Properties predicted by machine learning for possibly hypothetical materials:

## Ca2 Fe1 Ga1 Ge3 Ni3 (Fdd2)
ML-r2SCAN meta-GGA results
plasma frequency ωp: 2.30 eV

## K4SrCe6O3 (P42/mmc)
ML-r2SCAN meta-GGA results
formation energy: -1.18 eV/atom

## single-layer PtTe2 in contact with Rh (100)
ML-r2SCAN+rVV10 with HSE06 band edges results
remark: this method failed a lab check
ΦBn: 1.02 eV

## Li2 Rh1 Ti1(210) slab (F-43m)
ML-r2SCAN meta-GGA results
specific surface energy: 1.24 J m⁻²

## CuAlTeS (Cc), (010) surface
ML-r2SCAN+rVV10 results
ionisation energy: 5.41 eV

## La1 Mn1 O6 Sn1 (C2/c), 300 K
ML-r2SCAN+U results
lattice thermal conductivity κ_pure of isotopically pure material: 3.8 W/mK

## C9 Cs2 Ge1 (P2)
ML-r2SCAN meta-GGA results
orientation-averaged linear expansion coefficient α(300 K): 13.1 ×10⁻⁶ K⁻¹

## Ag1 Al1 O8 S2 (P21/m)
ML-r2SCAN meta-GGA results
ε∞: 2.68

## monolayer h-BN on Fe(110)
ML-r2SCAN+rVV10 results
rigid work of separation: 1.15 J m⁻²

## amorphous Si0.64Hf0.36O1.74N0.17
ML-r2SCAN+rVV10 results
remark: a learned potential made the glass
Young's modulus (Y): 93 GPa

## amorphous SiO2/HfO2 gate stack with 75% Ta–25% La oxide dipole layer
ML-r2SCAN meta-GGA results
remark: a learned potential made the glass; this method failed a lab check; the HfO2 is largely crystalline
Vth change: -0.264 V

## Ce2 O6 Rb1 (Immm)
ML-HSE06 hybrid DFT results
predicted bandgap energy: 1.72 eV